Properties predicted by machine learning for materials that may not exist:

With ML-r²SCAN with HSE06 band edges, we obtain for the Lu₅Si₃–BeTe(001) interface (remark: this method failed a lab check) an n-type barrier height of 1.20 eV. Calculations on the Sc₂Sb–4H-SiC(0001̄) interface with ML-r²SCAN with HSE06 band edges (remark: this method failed a lab check) yield an n-type barrier height of 1.17 eV. With ML-r²SCAN with HSE06 band edges, we obtain for YCu2 on SiGe(001) (remark: this method failed a lab check) an n-type barrier height of 0.33 eV. With ML-r²SCAN with HSE06 band edges, we obtain for Nb4N5 on diamond(110) (remark: this method failed a lab check) an n-type barrier height of 4.21 eV. With ML-r²SCAN with HSE06 band edges, we obtain for Ti2Cu3 on ZnO(000-1) (remark: this method failed a lab check) an n-type barrier height of 0.11 eV. With ML-r²SCAN with HSE06 band edges, we obtain for the ScNi–Si(001) interface, with segregated Sn (remark: this method failed a lab check) an n-type barrier height of 0.22 eV. Calculations on the LaZn–ZnO(101̄0) interface with ML-r²SCAN with HSE06 band edges (remark: this method failed a lab check) yield an n-type barrier height of -0.33 eV. With ML-r²SCAN with HSE06 band edges, we obtain for the ScIr–AlGaN₂(0001̄) interface (remark: this method failed a lab check) an n-type barrier height of 1.82 eV. Calculations on the CrB–Si(110) interface, with segregated Zn with ML-r²SCAN with HSE06 band edges (remark: this method failed a lab check) yield an n-type barrier height of 0.51 eV. With ML-r²SCAN with HSE06 band edges, we obtain for the NbAu₂–GaP(001) interface (remark: this method failed a lab check) an n-type barrier height of 1.21 eV. Calculations on the Nb–c-BN(001) interface with ML-r²SCAN with HSE06 band edges (remark: this method failed a lab check) yield an n-type barrier height of 3.22 eV. With ML-r²SCAN with HSE06 band edges, we obtain for NiB on AlGaN2(0001) (remark: this method failed a lab check) an n-type barrier height of 2.22 eV. Calculations on the Ag₃In–Si(110) interface, with segregated Cl with ML-r²SCAN with HSE06 band edges (remark: this method failed a lab check) yield an n-type barrier height of 0.59 eV. Calculations on YGe on In2AsP(001) with ML-r²SCAN with HSE06 band edges (remark: this method failed a lab check) yield an n-type barrier height of -0.28 eV. Calculations on the VB–AlGaAs₂(001) interface with ML-r²SCAN with HSE06 band edges (remark: this method failed a lab check) yield an n-type barrier height of 0.92 eV. With ML-r²SCAN with HSE06 band edges, we obtain for the AuGa–ZnTe(110) interface (remark: this method failed a lab check) an n-type barrier height of 1.19 eV. With ML-r²SCAN with HSE06 band edges, we obtain for ScCu on Si(110) (remark: this method failed a lab check) an n-type barrier height of 0.27 eV. Calculations on the ErAs–c-BN(110) interface with ML-r²SCAN with HSE06 band edges (remark: this method failed a lab check; 4f levels left out) yield an n-type barrier height of 2.60 eV. With ML-r²SCAN with HSE06 band edges, we obtain for the ScIn₃–O-terminated diamond(001) interface (remark: this method failed a lab check) an n-type barrier height of 3.54 eV. With ML-r²SCAN with HSE06 band edges, we obtain for the Nb₄N₅–AlGaSb₂(001) interface (remark: this method failed a lab check) an n-type barrier height of 0.62 eV. Calculations on the MgLa–AlN(101̄0) interface with ML-r²SCAN with HSE06 band edges (remark: this method failed a lab check) yield an n-type barrier height of 2.53 eV. Calculations on the Ca₂N–AlGaN₂(101̄0) interface with ML-r²SCAN with HSE06 band edges (remark: this method failed a lab check) yield an n-type barrier height of 1.94 eV. Calculations on the PtSn₄–Si(111) interface with ML-r²SCAN with HSE06 band edges (remark: this method failed a lab check) yield an n-type barrier height of 0.70 eV. Calculations on the VSb₂–Ga₂AsSb(001) interface with ML-r²SCAN with HSE06 band edges (remark: this method failed a lab check) yield an n-type barrier height of 0.25 eV. Calculations on Ti3AlC2 on β-Ga2O3(001) with ML-r²SCAN with HSE06 band edges (remark: this method failed a lab check) yield an n-type barrier height of -0.14 eV. With ML-r²SCAN with HSE06 band edges, we obtain for the Er₅Si₃–Si(001) interface, with segregated Bi (remark: this method failed a lab check; 4f levels left out) an n-type barrier height of 0.25 eV. With ML-r²SCAN with HSE06 band edges, we obtain for the Mg₂Y–SiGe(110) interface (remark: this method failed a lab check) an n-type barrier height of 0.55 eV. Calculations on the CaSi₂–SiGe(110) interface with ML-r²SCAN with HSE06 band edges (remark: this method failed a lab check) yield an n-type barrier height of 0.83 eV. Calculations on the V₂H–GaN(0001̄) interface with ML-r²SCAN with HSE06 band edges (remark: this method failed a lab check) yield an n-type barrier height of 0.85 eV. With ML-r²SCAN with HSE06 band edges, we obtain for the PdSn₃–BeTe(110) interface (remark: this method failed a lab check) an n-type barrier height of 1.79 eV. Calculations on the YPt₂–BeTe(110) interface with ML-r²SCAN with HSE06 band edges (remark: this method failed a lab check) yield an n-type barrier height of 1.66 eV. With ML-r²SCAN with HSE06 band edges, we obtain for NbC on GaN(0001) (remark: this method failed a lab check) an n-type barrier height of 1.14 eV.